ML-r²SCAN gives V_S⁰ in Sc6AsS5 (C2/m) (S-rich regime) a formation energy of 4.4 eV.